formula & symmetry & case & method & remark & result \\
\hline
(120)-oriented Y$_{2}$HfO$_{5}$ surface & Pnma & - & an ML model of the study of adsorption in HSE06+D4 (starting from r²SCAN's structures) & - & adsorption energy of S by HSE06+D4 0.33 eV \\
NiMnCr2O6 & C2/m & at 300 K & ML-r²SCAN+U & - & isotopically pure lattice thermal conductivity 28.5 W/(m K) \\
Pb$_{3}$OS$_{2}$ & P3m1 & samarium incorporated on the lead sublattice & ML-r²SCAN+rVV10 with HSE06 band edges & further charges may be stable; 4f levels left out & transition level above valence band (0/-1) 1.45 eV \\
IrSbTe4 & Pc & neutral Ir vacancy, Ir-rich & ML-r2SCAN & - & formation energy 2.13 eV \\